Estimated by a model fitted to DFT

{"formula": "film of Cd(10-10) on Ru(10-10)", "xc": "estimated r2SCAN+rVV10", "ideal work of separation (W_sep) [J m⁻²]": 3.02}
{"formula": "film of VTc(111) on LuPd(110)", "xc": "estimated r2SCAN+rVV10", "ideal work of separation (W_sep) [J m⁻²]": 3.31}
{"formula": "Fm-3m CaSe(100) on I41/amd LuPO4(110)", "xc": "estimated r2SCAN+rVV10", "ideal work of separation (W_sep) [J m⁻²]": 0.55}
{"formula": "Ti(0001) deposited on MoN(10−10)", "xc": "estimated r2SCAN+rVV10", "remark": "this method has passed no lab check, and failed one on pairs that react", "separation work [J m⁻²]": 4.96}
{"formula": "film of Pt2Si(112) on LaLuO3(100)", "xc": "estimated r2SCAN+rVV10", "remark": "this method failed a lab check: work of separation", "ideal work of separation (W_sep) [J m⁻²]": 1.69}
{"formula": "film of Cu3Al(021) on Ac(100)", "xc": "estimated r2SCAN+rVV10", "ideal work of separation (W_sep) [J m⁻²]": 2.6}
{"formula": "film of Co2Si(100) on hexagonal CdSe(11-20)", "xc": "estimated r2SCAN+rVV10", "remark": "this method failed a lab check: work of separation", "ideal work of separation (W_sep) [J m⁻²]": 1.89}
{"formula": "Ce(001) deposited on SnO2(100)", "xc": "estimated r2SCAN+rVV10", "remark": "this method failed a lab check: a work of adhesion's change between two substrates", "separation work [J m⁻²]": 5.25}